Output of a DFT surrogate for real and hypothetical materials

Formula	Theory	Remark	Result
amorphous Zr0.8Y0.2O1.9 on GaN	ML-r2SCAN with hybrid band edges	a learned potential made the glass; this method failed a lab check	conduction band offset (CBO, Zr0.8Y0.2O1.9 relative to GaN) 1.4 eV
amorphous Ga0.8B0.2O1.5 on GaN	ML-r2SCAN with hybrid band edges	a learned potential made the glass; this method failed a lab check	conduction band offset (CBO, Ga0.8B0.2O1.5 relative to GaN) 0.9 eV
a-Zr0.9Sc0.1O1.95 on an AlGaAs2 substrate	ML-r2SCAN with hybrid band edges	a learned potential made the glass; this method failed a lab check	conduction band offset (CBO, Zr0.9Sc0.1O1.95 relative to AlGaAs2) 0.8 eV
a-Ta2Te5 on an InSb substrate	ML-r2SCAN with hybrid band edges	a learned potential made the glass; this method failed a lab check	conduction band offset (CBO, Ta2Te5 relative to InSb) 2.0 eV
a-InTaO4 on a Ge7Sn substrate	ML-r2SCAN with hybrid band edges	a learned potential made the glass; this method failed a lab check	conduction band offset (CBO, InTaO4 relative to Ge7Sn) 1.5 eV
a-Al0.8Si0.2O1.37N0.15 on a single-layer MoS2 substrate	ML-r2SCAN with hybrid band edges	a learned potential made the glass; this method failed a lab check	conduction band offset (CBO, Al0.8Si0.2O1.37N0.15 relative to MoS2) 2.2 eV
a-Hf0.7Y0.3O1.85 on a single-layer WSe2 substrate	ML-r2SCAN with hybrid band edges	a learned potential made the glass; this method failed a lab check	conduction band offset (CBO, Hf0.7Y0.3O1.85 relative to WSe2) 2.0 eV
a-P2Ti2O9 on a 3C-SiC substrate	ML-r2SCAN with hybrid band edges	a learned potential made the glass; this method failed a lab check	conduction band offset (CBO, P2Ti2O9 relative to 3C-SiC) 1.4 eV
a-Sc0.8Zr0.2O1.37N0.15 on a Ge substrate	ML-r2SCAN with hybrid band edges	a learned potential made the glass; this method failed a lab check	conduction band offset (CBO, Sc0.8Zr0.2O1.37N0.15 relative to Ge) 2.3 eV
a-Ta0.9Nb0.1O2.5 on a single-layer WSe2 substrate	ML-r2SCAN with hybrid band edges	a learned potential made the glass; this method failed a lab check	conduction band offset (CBO, Ta0.9Nb0.1O2.5 relative to WSe2) 0.1 eV
a-Zr0.8Ti0.2O2 on a single-layer WS2 substrate	ML-r2SCAN with hybrid band edges	a learned potential made the glass; this method failed a lab check	conduction band offset (CBO, Zr0.8Ti0.2O2 relative to WS2) 1.0 eV
a-ErO1.09N0.27 on a Si substrate	ML-r2SCAN with hybrid band edges	a learned potential made the glass; this method failed a lab check; 4f levels left out	conduction band offset (CBO, Er1O1.09N0.27 relative to Si) 1.3 eV
a-Hf0.7Nb0.3S1.56P0.39 on a GaN substrate	ML-r2SCAN with hybrid band edges	a learned potential made the glass; this method failed a lab check	conduction band offset (CBO, Hf0.7Nb0.3S1.56P0.39 relative to GaN) 0.8 eV
amorphous BaSiO3 on Si	ML-r2SCAN with hybrid band edges	a learned potential made the glass; this method failed a lab check	conduction band offset (CBO, BaSiO3 relative to Si) 2.0 eV
a-Sn0.8Al0.2O1.9 on a GaN substrate	ML-r2SCAN with hybrid band edges	a learned potential made the glass; this method failed a lab check	conduction band offset (CBO, Sn0.8Al0.2O1.9 relative to GaN) -0.8 eV
a-Ti0.6B0.4O1.31N0.33 on a SiGe substrate	ML-r2SCAN with hybrid band edges	a learned potential made the glass; this method failed a lab check	conduction band offset (CBO, Ti0.6B0.4O1.31N0.33 relative to SiGe) 0.7 eV
a-Ca0.8Hf0.2O1.2 on a Si substrate	ML-r2SCAN with hybrid band edges	a learned potential made the glass; this method failed a lab check	conduction band offset (CBO, Ca0.8Hf0.2O1.2 relative to Si) 1.3 eV
a-NbTaO5 on a single-layer WS2 substrate	ML-r2SCAN with hybrid band edges	a learned potential made the glass; this method failed a lab check	conduction band offset (CBO, NbTaO5 relative to WS2) 0.2 eV
amorphous Ti0.7Zr0.3O2 on SiGe	ML-r2SCAN with hybrid band edges	a learned potential made the glass; this method failed a lab check	conduction band offset (CBO, Ti0.7Zr0.3O2 relative to SiGe) 0.6 eV
amorphous B0.7Nb0.3O1.8 on monolayer MoSe2	ML-r2SCAN with hybrid band edges	a learned potential made the glass; this method failed a lab check	conduction band offset (CBO, B0.7Nb0.3O1.8 relative to MoSe2) 0.6 eV
amorphous B0.8Al0.2O1.5 on InGaP2	ML-r2SCAN with hybrid band edges	a learned potential made the glass; this method failed a lab check	conduction band offset (CBO, B0.8Al0.2O1.5 relative to InGaP2) 4.2 eV
a-Be0.9Si0.1S1.1 on a GaN substrate	ML-r2SCAN with hybrid band edges	a learned potential made the glass; this method failed a lab check	conduction band offset (CBO, Be0.9Si0.1S1.1 relative to GaN) 2.0 eV
a-Y0.6Ga0.4O1.5 on a SiGe substrate	ML-r2SCAN with hybrid band edges	a learned potential made the glass; this method failed a lab check	conduction band offset (CBO, Y0.6Ga0.4O1.5 relative to SiGe) 1.3 eV
a-Al0.8Si0.2O1.6 on a 4H-SiC substrate	ML-r2SCAN with hybrid band edges	a learned potential made the glass; this method failed a lab check	conduction band offset (CBO, Al0.8Si0.2O1.6 relative to 4H-SiC) 1.3 eV
a-Sc0.9Ba0.1O1.45 on a Si substrate	ML-r2SCAN with hybrid band edges	a learned potential made the glass; this method failed a lab check	conduction band offset (CBO, Sc0.9Ba0.1O1.45 relative to Si) 1.6 eV
a-Al2Ba2O5 on a Si substrate	ML-r2SCAN with hybrid band edges	a learned potential made the glass; this method failed a lab check	conduction band offset (CBO, Al2Ba2O5 relative to Si) 1.6 eV
a-Ba0.6Ge0.4O1.02N0.25 on a SiGe substrate	ML-r2SCAN with hybrid band edges	a learned potential made the glass; this method failed a lab check	conduction band offset (CBO, Ba0.6Ge0.4O1.02N0.25 relative to SiGe) 1.2 eV
amorphous Lu0.7Ge0.3O1.65 on GaN	ML-r2SCAN with hybrid band edges	a learned potential made the glass; this method failed a lab check	conduction band offset (CBO, Lu0.7Ge0.3O1.65 relative to GaN) 1.4 eV
a-Hf0.9Si0.1O1.45N0.36 on a 4H-SiC substrate	ML-r2SCAN with hybrid band edges	a learned potential made the glass; this method failed a lab check	conduction band offset (CBO, Hf0.9Si0.1O1.45N0.36 relative to 4H-SiC) 0.6 eV
amorphous Ga1O0.33N0.78 on GaN	ML-r2SCAN with hybrid band edges	a learned potential made the glass; this method failed a lab check	conduction band offset (CBO, Ga1O0.33N0.78 relative to GaN) 0.0 eV
a-Al0.8Nd0.2O0.91P0.39 on a single-layer MoTe2 substrate	ML-r2SCAN with hybrid band edges	a learned potential made the glass; this method failed a lab check; 4f levels left out	conduction band offset (CBO, Al0.8Nd0.2O0.91P0.39 relative to MoTe2) 1.6 eV
a-Ti0.6Si0.4O2 on a single-layer WSe2 substrate	ML-r2SCAN with hybrid band edges	a learned potential made the glass; this method failed a lab check	conduction band offset (CBO, Ti0.6Si0.4O2 relative to WSe2) 0.2 eV